# ML estimates

When Sr(111) bonded to CdF2(111) (fluorite type) is calculated with ML-r2SCAN+rVV10 (remark: this method failed a lab check), the W_sep is 2.02 J/m^2. We ran ML-r2SCAN+rVV10 on amorphous Ga11Se60Si29 (remark: a learned potential made the glass) and found that its volumetric mass density is 3.55 g/cm³. We ran ML-r2SCAN+rVV10 on orthorhombic Sc3SnC (space group Cmmm) and found that its formation energy per atom is -0.83 eV/atom. We ran ML-r2SCAN with HSE06's shift on a-Al0.78Hf0.15Y0.07OxNy (N/(N+O) = 0.5) (remark: a learned potential made the glass; this method failed a lab check) and found that its predicted Tauc bandgap Eg is 4.06 eV. We ran ML-HSE06 with spin-orbit coupling where it matters, over all directions on cubic Sr3PbSeS3 (space group Pm-3m) (carriers: electrons) and found that its CBM effective mass is 0.210 m_0. We ran ML-r2SCAN meta-GGA on a (001)-oriented surface of tetragonal Sc32Mn7Pd16Ru (space group P4mm) and found that its work function Φ is 3.44 eV. We ran ML-r2SCAN meta-GGA on Ca6Ga15Fe4Co6Ge5 (space group P4/mmm) and found that its formation energy per atom is -0.31 eV/atom. When Ca2Ir3O8 (space group C2/m) is calculated with ML-r2SCAN meta-GGA, the CBM effective mass is 5.1 m_0. When O vacancy diffusion in orthorhombic Ru3IrO8 (space group Immm) (path: the easiest) is calculated with ML-r2SCAN on a learned potential's paths, the activation barrier for hopping is 2.23 eV. We ran ML-r2SCAN with HSE06 band edges on an Al substitutional on Ge (AlGe) in orthorhombic SrCa3Ge2 (space group Pmc21) (at the allowed chemical potentials that minimize its formation energy) (remark: further charges may be stable) and found that its formation energy with the Fermi level at midgap is 0.51 eV. When bilayer ScBr3 is calculated with ML-r2SCAN+rVV10 (remark: this method failed a lab check), the work of separation W_sep is 0.179 J/m^2. When orthorhombic SbNa2F5 (space group Immm) is calculated with ML-r2SCAN+rVV10 (remark: without LO-TO splitting), the ω_max(Γ) is 512 1/cm. We ran ML-r2SCAN+rVV10 on La4Ca2SiS (space group P2/m) and found that its formation energy per atom is -0.77 eV/atom. We ran ML-r2SCAN+rVV10 on a (011)-oriented surface of triclinic La5Hg2Bi3S14 (space group P1) and found that its VBM depth below vacuum is 5.66 eV. When orthorhombic MgAuCu14 (space group Amm2) is calculated with ML-r2SCAN meta-GGA, the plasma frequency is 6.96 eV. When the a-ZrO2/Pb3Pt interface is calculated with ML-r2SCAN meta-GGA (remark: a learned potential made the glass), the unrelaxed Wad is 0.23 J/m^2.